Properties predicted by machine learning for materials that may not exist.

Within ML-r2SCAN+rVV10 with HSE06 band edges, Cmcm CaAg(111) on Fm-3m K2SiF6(111) (remark: this method failed a lab check) is found to have a barrier height ΦBn of 2.00 eV. Zn0.1875Cd0.8125Se/In0.8125Ga0.1875As0.625P0.375 on In0.5625Al0.4375P(110) was studied in ML-HSE06+SOC (remark: this method failed a lab check), where its valence band lineup (Zn0.1875Cd0.8125Se measured from In0.8125Ga0.1875As0.625P0.375) equals -0.69 eV. the Sc3RuC4/3C-SiC (110) metal-semiconductor junction was studied in ML-r2SCAN with HSE06 band edges (remark: this method failed a lab check), where its barrier height ΦBn equals 0.46 eV. orthorhombic BaGa2RuGe [Imm2] was studied in ML-r²SCAN, where its Drude plasma frequency equals 3.54 eV. rutile IrO2 (100) covered by rhombohedral RbLaS2 (0001) was studied in ML-r2SCAN+rVV10 (remark: this method failed a lab check), where its separation work equals 0.56 J/m2. a TiZn/SiO2 gate stack was studied in ML-r²SCAN (remark: a learned potential made the glass; this method failed a lab check), where its EWF equals 3.97 eV. Within ML-HSE, a Be-on-N antisite defect in rhombohedral Be12CON6 [R-3] (remark: further charges may be stable) is found to have an acceptor ionization energy (0/-) of 2.79 eV. Within ML-r2SCAN+rVV10, trigonal SiNi6GeS5O5 [P-3m1] is found to have an E_f of -1.03 eV per atom. a (123)-oriented orthorhombic Y5Pd4Si6 surface [Immm] was studied in ML-r2SCAN+rVV10, where its surface formation energy equals 1.62 J/m2. Within ML-r2SCAN with HSE06 band edges, a B-on-N antisite defect in hexagonal Si3B3O9N [P-6c2] (Δμ at the growth limit of lowest defect ΔHf) (remark: further charges may be stable) is found to have a formation energy ΔEf with the Fermi level at the center of the bandgap of 4.41 eV. Within ML-r²SCAN, CaCu2Pd2Au8 [P-43m] is found to have a K0 of 134 GPa. a (10-10)-oriented rhombohedral Sc6Ni5BPd5 surface [R32] was studied in ML-r²SCAN, where its NH3 adsorption energy (r2SCAN) equals -1.16 eV. a (010)-oriented orthorhombic Y2P3 surface [Cmcm] was studied in ML-r²SCAN, where its surface formation energy equals 0.87 J/m2. Within ML-r²SCAN, a (332)-oriented cubic Ir3Sn4As3 surface [Im-3m] is found to have a workfunction of 4.54 eV. cubic Cs2MnIn(CN)6 [Fm-3m] was studied in ML-DD-r2SCANH with spin-orbit coupling, where its estimated band gap equals 4.92 eV. Within ML-r2SCAN+rVV10, a-Al-Mg-O (cation ratio Al:Mg = 86:14) (remark: a learned potential made the glass) is found to have a Young's modulus E of 152 GPa. orthorhombic V6Sc3Ru [Pbca] was studied in ML-r²SCAN, where its estimated band gap equals 0.00 eV. a-Te-Ge-Se-S (16 at.% Ge, 14 at.% Se and 7 at.% S, balance Te) was studied in an ML model of a learned potential, where its mass density equals 5.04 g/cm3. cubic Si (110) covered by tetragonal AlInP2 (100) [zincblende (110)], coincidence cell 2 was studied in ML-r2SCAN+rVV10 (remark: this method failed a lab check), where its separation work equals 2.65 J/m2. V on Sr's site in Sr2BeS3 [Pnma] was studied in an ML model of the study of a defect (r2SCAN, against HSE06's band edges) (remark: further charges may be stable), where its E_form (mid-gap Fermi level, growth conditions favoring the defect) equals 1.15 eV. Within ML-r²SCAN, a Co3Ba/HfSiO4 gate stack (remark: a learned potential made the glass; this method failed a lab check) is found to have an EWF of 3.63 eV. Within ML-r2SCAN+rVV10 with HSE06 band edges, a Fe-on-P antisite defect in cubic Ca3Fe4P4 [I-43m] (remark: further charges may be stable) is found to have a (+/0) defect level above the top of the valence band of 0.34 eV. hexagonal LiMnI3 [P63cm] was studied in ML-r2SCAN+U and HSE06, where its high-frequency relative permittivity equals 3.95. the CaHfO3/Ca0.5Pb0.5Zr0.5Hf0.5O3 heterojunction on a (001) SrTiO3 substrate was studied in an ML model of a dielectric-dependent hybrid+SOC (remark: this method failed a lab check), where its valence band lineup (CaHfO3 measured from Ca0.5Pb0.5Zr0.5Hf0.5O3) equals -1.47 eV. Within ML-r2SCAN and r2SCAN+rVV10, rhombohedral ordered GeS0.5Se0.5 [R3m] is found to have a static relative permittivity of 12.2. Ni7RhGe8 [P-1] was studied in ML-r²SCAN, where its estimated band gap equals 0.00 eV. Within ML-r2SCAN+rVV10, hexagonal ordered Cs0.5K0.5Te [P-62m] is found to have an effective mass of holes of 1.54 m0. Within ML-r²SCAN, amorphous gallium zinc tin indium oxide (Ga0.35Zn0.23Sn0.23In0.19O1.5) (remark: a learned potential made the glass) is found to have an εs of 13.9. Within ML-HSE, RbNaCdSe2 [I-4m2] is found to have an estimated band gap of 2.13 eV. Within ML-r²SCAN, tetragonal Ac2Al8Fe3Co9 [P4/mmm] is found to have a K0 of 100 GPa. amorphous Zr76Ti15Al9 oxide was studied in ML-r²SCAN (remark: a learned potential made the glass), where its εs equals 23.1. Within ML-r2SCAN+rVV10, Cmcm NiB(111) on Cmcm MgTi2O5(023) (remark: this method failed a lab check) is found to have a separation work of 1.02 J/m2.